Surrogate-model predictions

Pm-3m TmAu(111) on Im-3m Li(100)
functional: surrogate r²SCAN+rVV10
work of separation: 1.77 J/m²

rhombohedral SbI3(01-12) with a hexagonal Mg(0001) overlayer
functional: surrogate r²SCAN+rVV10
remark: this method failed a lab check: work of separation
work of separation: 1.09 J/m²

rhombohedral Sb2Te2Se(0001) with a rhombohedral KSmS2(0001) overlayer
functional: surrogate r²SCAN+rVV10
work of separation: 0.26 J/m²

Pm-3m Ti3InN(100) on F-43m CdS(100)
functional: surrogate r²SCAN+rVV10
remark: this method failed a lab check: work of separation
work of separation: 2.6 J/m²

Im-3m Ta(110) on Fm-3m ErSb(100)
functional: surrogate r²SCAN+rVV10
work of separation: 2.5 J/m²

P4/mbm Ta3B2(111) on P63/mmc AuSn(10-10)
functional: surrogate r²SCAN+rVV10
work of separation: 3.09 J/m²

monoclinic GdTaO4(001) with a trigonal Ti2O(10-10) overlayer
functional: surrogate r²SCAN+rVV10
remark: this method failed a lab check: work of separation
work of separation: 2.7 J/m²

cubic GaSb(110) with a tetragonal Mo3B2(110) overlayer
functional: surrogate r²SCAN+rVV10
remark: this method failed a lab check: work of separation
work of separation: 2.69 J/m²

cubic Mo3Ga(111) with an orthorhombic PtGe(011) overlayer
functional: surrogate r²SCAN+rVV10
work of separation: 3.78 J/m²

Ir(001) coating on TaB(111) (CrB structure)
functional: surrogate r²SCAN+rVV10
remark: this method has passed no lab check, and failed one on pairs that react
work of separation: 6.19 J/m²

cubic CaSe(100) with a cubic LaPd3(100) overlayer
functional: surrogate r²SCAN+rVV10
remark: this method failed a lab check: work of separation
work of separation: 1.28 J/m²

monoclinic AlNbO4(20-1) with a tetragonal Mn3Ga(001) overlayer
functional: surrogate r²SCAN+rVV10
remark: this method failed a lab check: work of separation
work of separation: 0.93 J/m²

cubic Cu2O(110) with a cubic YB6(110) overlayer
functional: surrogate r²SCAN+rVV10
remark: this method failed a lab check: work of separation
work of separation: 2.68 J/m²

tetragonal BaHfN2(001) with a cubic Ti3AlC(100) overlayer
functional: surrogate r²SCAN+rVV10
remark: this method failed a lab check: work of separation
work of separation: 1.8 J/m²

Pm-3m Ti3AlC(100) on Pa-3 RuS2(100)
functional: surrogate r²SCAN+rVV10
remark: this method failed a lab check: work of separation
work of separation: 3.34 J/m²

CoAl(110) coating on AlN(11−20) (wurtzite structure)
functional: surrogate r²SCAN+rVV10
remark: this method failed its lab check
work of separation: 2.02 J/m²

tetragonal NbIr(101) with an orthorhombic YGe(111) overlayer
functional: surrogate r²SCAN+rVV10
work of separation: 2.94 J/m²

Pm-3m RbAu(110) on P-43m Cu3TaTe4(110)
functional: surrogate r²SCAN+rVV10
work of separation: 1.02 J/m²

Pm-3m BaNbO3(100) on Im-3m W(110)
functional: surrogate r²SCAN+rVV10
work of separation: 2.53 J/m²

cubic TaN(100) with a hexagonal Ti(10-11) overlayer
functional: surrogate r²SCAN+rVV10
work of separation: 3.81 J/m²

Pm-3n Nb3Pt(110) on R32 Ni3S2(01-12)
functional: surrogate r²SCAN+rVV10
work of separation: 4.39 J/m²

tetragonal InGaSb2(001) [zincblende (100)] with a hexagonal Ru(10-10) overlayer
functional: surrogate r²SCAN+rVV10
remark: this method failed a lab check: work of separation
work of separation: 2.9 J/m²

Pnma HfSi(210) on I4/mcm CoSn2(101)
functional: surrogate r²SCAN+rVV10
work of separation: 2.12 J/m²

hexagonal Ti5Si3(0001) with a tetragonal Pd4Se(001) overlayer
functional: surrogate r²SCAN+rVV10
work of separation: 4.98 J/m²